# ML estimates (not first-principles results)

Task: estimate the ML-r²SCANh result for MgGa₂O₄ [P-1].
Answer: static dielectric constant ε0 9

Task: estimate the ML-r²SCAN+U, with HSE06's ε∞ result for NbGaO₄ [C2/m].
Answer: static dielectric constant ε0 15

Q: What does ML-r²SCAN and r²SCAN+rVV10 give for SnBeK₂TeS₃ [C2]?
A: The static dielectric constant ε0 is 8.

Q: What does ML-DFT (r2SCAN) give for Mo₁₂Zr₅PdO₄₈ [P-3]?
A: The static dielectric constant ε0 is 14.

Task: estimate the ML-r²SCAN and r²SCAN+rVV10 result for GeInGaS2Se2 [C2].
Answer: static dielectric constant ε0 12

Task: estimate the ML-r²SCAN+D4 result for BaSr2S3O12 [Pnma].
Answer: static dielectric constant ε0 8

Q: What does ML-r²SCAN+U and HSE06 give for KTl3Cu4O4 [C2]?
A: The static dielectric constant ε0 is 13.

Task: estimate the ML-PBEsol+U result for WGdO₃ [Pnma].
Answer: static dielectric constant ε0 21

Q: What does ML-r²SCAN and r²SCAN+rVV10 give for NiGeSe₃ [C2/m]?
A: The static dielectric constant ε0 is 10.

Q: What does ML-PBEsol+U give for Ac2MnNb2Ni2O12 [C2/c]?
A: The static dielectric constant ε0 is 25.

Task: estimate the ML-DFT (r2SCAN) result for Pt₃BiNdSr₅O₁₅ [Cc].
Answer: static dielectric constant ε0 18

Task: estimate the ML-r²SCAN and r²SCAN+rVV10 result for Ba3SrS4 [Cmmm].
Answer: static dielectric constant ε0 13

Task: estimate the ML-DFT (r2SCAN) result for Ga₄SiSe₇ [Pc].
Answer: static dielectric constant ε0 10

Task: estimate the ML-r²SCAN+rVV10 result for ScTlS₂ [I4/mcm].
Answer: static dielectric constant ε0 32

Task: estimate the ML-DFT (r2SCAN) result for DyLiO₂ [R-3m].
Answer: static dielectric constant ε0 22

Task: estimate the ML-r²SCAN+U, with HSE06's ε∞ result for K2Fe2TiO6 [C2221].
Answer: static dielectric constant ε0 11

Task: estimate the ML-DFT (r2SCAN) result for ZrPdBa₂O₆ [Fm-3m].
Answer: static dielectric constant ε0 26

Task: estimate the ML-r²SCAN+U and HSE06 result for Ti₂AlO₄ [Fd-3m].
Answer: static dielectric constant ε0 12

Task: estimate the ML-r²SCAN and r²SCAN+rVV10 result for Zn₂AgLuTe₄ [R3m].
Answer: static dielectric constant ε0 12

Q: What does ML-r²SCAN+rVV10 give for SrCH₂ [P4₃2₁2]?
A: The static dielectric constant ε0 is 12.

Task: estimate the ML-DFT (r2SCAN) result for Ca2H3Cl [P-3m1].
Answer: static dielectric constant ε0 13

Task: estimate the ML-hybrid DFT (HSE06) result for LiBO₂ [I-42d].
Answer: static dielectric constant ε0 7

Q: What does ML-PBEsol+U give for CuMgO₂ [Cmmm]?
A: The static dielectric constant ε0 is 13.

Task: estimate the ML-r²SCAN and HSE06 result for Ca2PtN2 [I4/mmm].
Answer: static dielectric constant ε0 18

Task: estimate the ML-DFT (r2SCAN) result for ordered Cs₀.₅Li₀.₅F [C2/c].
Answer: static dielectric constant ε0 7

Q: What does ML-r²SCAN and HSE06 give for Hf₈Zn₇SbF₄₈ [P-1]?
A: The static dielectric constant ε0 is 8.

Q: What does ML-DFT (r2SCAN) give for NaTi2(PO4)3 [R-3c]?
A: The static dielectric constant ε0 is 14.

Task: estimate the ML-r²SCAN+rVV10 and HSE06 result for C10H8Cl2MnO2 [Pban].
Answer: static dielectric constant ε0 4.1

Q: What does ML-DFT (r2SCAN) give for CaHfB₂O₆ [I-42d]?
A: The static dielectric constant ε0 is 11.

Q: What does ML-DFT (r2SCAN) give for LuRbF₄ [P2₁/c]?
A: The static dielectric constant ε0 is 7.

Task: estimate the ML-DFT (r2SCAN) result for Zn₂CaO₃ [Pnma].
Answer: static dielectric constant ε0 10

Task: estimate the ML-r²SCAN and r²SCAN+rVV10 result for Se₃S₂O₆F₄ [C2].
Answer: static dielectric constant ε0 5.7